| crystal | space group | functional | largest phonon band gap [1/cm] |
|---|---|---|---|
| rhombohedral Na₃SeO₃F₃ | R3, #146 | ML-r²SCAN | 172 |
| orthorhombic FeCaNaF₆ | P2₁2₁2₁, #19 | ML-r²SCAN+U | 25 |
| hexagonal LuFeO₃ | P6₃/mmc, #194 | ML-r²SCAN+U | 12 |
| orthorhombic MoBaO₄ | Cmcm, #63 | ML-r²SCAN | 380 |
| tetragonal Ga₂MgSiN₄ | I4̄2m, #121 | ML-r²SCAN | 73 |
| triclinic In₂HfSiP₂S₂ | P1, #1 | ML-r²SCAN+rVV10 | 41 |
| BaSrCr4S8 | P21/m | ML-r²SCAN | 4 |
| triclinic Fe₂Zn₃GeS₈ | P1̄, #2 | ML-r²SCAN | 17 |